Surrogate-model predictions

Q: What does ML-predicted HSE give for the complex formed by a substitutional C impurity and a substitutional Ca impurity in Si?
A: The Eb for neutral pair from neutral constituents (positive if bound) is 1.28 eV.

Q: What does ML-HSE give for interstitial Cl next to interstitial Co in 4H-SiC [P63mc]?
A: The Eb for Fermi level at the valence band maximum (positive if bound) is -0.48 eV.

Task: estimate the ML-HSE result for N on S's site next to Sb on W's site in 2H-WS2 [P63/mmc].
Answer: Eb for N_S^{0} + Sb_W^{-} + h⁺ ⇌ (N_S–Sb_W)^{0} (positive if bound) 0.34 eV

Q: What does surrogate HSE give for the complex formed by Be replacing W and Ga replacing W in 2H-WSe2?
A: The Eb for Be_W^{0} + Ga_W^{0} ⇌ (Be_W–Ga_W)^{0} (positive if bound) is 0.8 eV.

Task: estimate the surrogate HSE result for N on O's site next to P on Hf's site in monoclinic HfO2 [P21/c].
Answer: Eb for Fermi level in the middle of the gap (positive if bound) 1.13 eV

Task: estimate the estimated HSE result for F on S's site next to Sn on Mo's site in 2H-MoS2 [P63/mmc].
Answer: Eb for F_S^{0} + Sn_Mo^{-} ⇌ (F_S–Sn_Mo)^{-} (positive if bound) 1.46 eV

Q: What does ML-HSE give for Br on F's site next to S on F's site in CaF2 [Fm-3m]?
A: The Eb for neutral pair from neutral constituents (positive if bound) is 1.1 eV.

Q: What does estimated HSE give for the complex formed by Zn replacing In and Na at an interstitial site in bixbyite In2O3?
A: The Eb for Zn_In^{0} + Na_i^{+} ⇌ (Zn_In–Na_i)^{+} (positive if bound) is 0.39 eV.

Task: estimate the surrogate HSE result for the complex formed by Mg replacing Ga and W replacing Ga in GaN.
Answer: Eb for Mg_Ga^{-} + W_Ga^{2+} ⇌ (Mg_Ga–W_Ga)^{+} (positive if bound) 0.99 eV

Task: estimate the ML-HSE result for Ag on Si's site next to As on Si's site in zinc-blende SiGe [F-43m] (an ordered alloy).
Answer: Eb for Ag_Si^{2-} + As_Si^{+} ⇌ (Ag_Si–As_Si)^{-} (positive if bound) 0.61 eV

Task: estimate the ML-predicted HSE result for the complex formed by In replacing Si and Cr at an interstitial site in sinoite (Si2N2O).
Answer: Eb for In_Si^{-} + Cr_i^{0} ⇌ (In_Si–Cr_i)^{-} (positive if bound) 0.38 eV

Q: What does surrogate HSE give for interstitial F next to interstitial Na in HfZrO4 [Pc] (an ordered alloy)?
A: The Eb for F_i^{-} + Na_i^{+} ⇌ (F_i–Na_i)^{0} (positive if bound) is 0.53 eV.